Note: every value here is a machine-learned estimate of the named method's result; none was calculated or measured. Some random noise has been added.

Question: For Mo at a site normally held by Zn immediately neighbouring a single Zn vacancy in zinc-blende ZnTe, what is the pair stabilization energy (energy saved by combining two neutral defects into a neutral complex) in ML-estimated HSE06? Answer: about 2.3 eV.
We report the ML-estimated r2SCAN interface segregation energy (lowest-energy interface site minus semiconductor bulk site) for S on the Ge sublattice at an interface site in the TaNi2Ga (relaxed from COD 1522471)/Ge(001) stack (remark: an idealized interface) as about -2.0 eV.
If ML-estimated HSE06 is used for one Li atom in an interstitial position bound to a vacant site bordered by three Al in substitutional positions in Si (remark: all defects neutral), the resulting interstitial trapping energy is 0.9 eV.
As for an extra Sc atom between lattice sites in the first coordination shell of substitutional N on the O site in SnO2, the pair binding strength (energy by which the neutral pair lies below its separate neutral constituents) with ML-estimated HSE06 comes out at 3.1 eV.
Within the ML-estimated HSE06 approximation, the binding energy (energy released when two neutral defects form a neutral pair) for a pair of adjacent defects in In2O3 comprising the Al_In substitutional defect and the Cr-on-In substitution takes the value 0.1 eV.
With exchange and correlation described by ML-estimated HSE06, the neutral-state binding energy for a defect pair in WSe2 (P63/mmc) with Br substituting for Se next to the Be-on-W substitution is 2.26 eV.
ML-estimated HSE06 | the Be4V cluster in germanium after capturing an extra Li atom between lattice sites | interstitial trapping energy (energy before capture minus energy after, neutral charge states throughout) | 1.0 eV
The ML-estimated r2SCAN data give the segregation energy (best interface site versus semiconductor bulk, negative values favour pile-up) for an interstitial F atom at the plane of contact between Mo3Ge (A15) and Si(111) (remark: an idealized interface) as -1.42 eV.
In ML-estimated r2SCAN+rVV10, the work of separation after relaxation associated with the interface between Zn(0001) and rock salt-type LiCl(001) containing H at 0.80 monolayer coverage (remark: this method failed a lab check: a work of adhesion's change between two substrates) is 0.4 J/m².
The ML-estimated HSE06 functional places the complex binding energy (sum of the two neutral formation energies minus that of the neutral pair) for a single As atom replacing O as a nearest neighbour of a vacant O site in Si2N2O (Cmc21) at about 2.1 eV.
The ML-estimated r2SCAN data give the dopant segregation energy for an interstitial Pt atom at the VGe2/Ge(110) interface (remark: an idealized interface) as about -1.9 eV.
As for an interstitial Ta atom at the interface of Si(001) with an overlayer of Sc2Pt (remark: an idealized interface), the dopant segregation energy with ML-estimated r2SCAN comes out at -2.3 eV.
ML-estimated HSE06 | a vacancy on the Be sublattice adjacent to Pt at a site normally held by Be in wurtzite BeO | binding energy (neutral pair relative to its separate neutral parts, positive if bound) | about 8.5 eV
The value we adopt for the ML-estimated r2SCAN dopant segregation energy of the N_Ge substitutional defect at the interface of Ge(110) with an overlayer of Sr5Ge3 (remark: an idealized interface) is about -2.61 eV.
